Estimates, from a fitted model

For each compound: ML-estimated Young's modulus E [gigapascals]; ML-estimated enthalpy of formation [eV/at.]
Zr3H2O7 is 181 -3.11
K3Mg3Tl2Cl3O16 is 47.3 -1.26
RbYbAs0.06P1.94H2O6 is 65 -2.38
Fm-3m NbScWC3 is 465 -0.62
GeC2H9P is 13.4 -0.08
VGe2 is 252 -0.17
EuEr2Ga20 is 89 -0.32
SrSi4O9 is 170 -3.21
Zr2V3Ta4N is 195 -0.41
P2_1/c Ag2S0.99Se0.01 is 31.8 -0.11
Rh0.02Co0.98 is 208 -0.01
CuSbSeO is 79 -0.71
TaTi2 is 73 -0.02
V2SrC is 136 -0.32
CoB1.39C0.61 is 330 -0.16
MgNi2.98Co0.02C0.887 is 160 -0.16